Approximate values from a learned model for known or invented materials (not first-principles results).

Crystal & Symmetry & Case & Theory & Remark & Result \\
\hline
In0.3125Ga0.6875As0.75Sb0.25–In0.625Ga0.375As0.625Sb0.375 heterointerface, pseudomorphic on InP(001) & - & - & ML-HSE06+SOC & this method failed a lab check & Ec(In0.625Ga0.375As0.625Sb0.375) - Ec(In0.3125Ga0.6875As0.75Sb0.25) -0.03 eV \\
LaCaS2As2 & P63/mmc & - & ML-r2SCAN & - & enthalpy of formation -1.58 eV/atom \\
CaGeB2O6 & C2/c & I(O) defect & ML-r2SCAN with HSE06 band edges & further charges may be stable & E(1+/0) - E_VBM 4.82 eV \\
V8Sb3 & C2/m & - & ML-r2SCAN & - & plasma frequency ωp 1.51 eV \\
In0.5Ga0.5P/In0.875Al0.125P on GaAs(110) & - & - & ML-HSE06+SOC & this method failed a lab check & Ec(In0.875Al0.125P) - Ec(In0.5Ga0.5P) -0.14 eV \\
Ca2ScSbO6(101) surface & C2 & - & ML-r2SCAN & - & ionization energy 5.34 eV \\
Au & - & Ba as a dilute alloying solute & ML-r2SCAN & - & dissolution energy from the elemental solute -0.27 eV \\
PtP2O7 & P-1 & - & ML-r2SCAN & - & effective mass of electrons 1.35 mₑ \\
amorphous Hf35Ta25W24Nb16 oxide & - & - & ML-r2SCAN with HSE06's shift & a learned potential made the glass; this method failed a lab check & estimated Tauc gap 4.21 eV \\
AlTaO4(01-1) surface & P-1 & from the bulk band edges & ML-HSE06 & - & ionization energy 8.61 eV \\
Li2HfWN4 & Pc & - & ML-r2SCAN & without LO-TO splitting & highest phonon wavenumber at q = 0 (without LO–TO splitting) 916 1/cm \\
CaLaAgSe3 & Cmcm & - & ML-r2SCAN and r2SCAN+rVV10 & - & static dielectric constant ε0 16.6 \\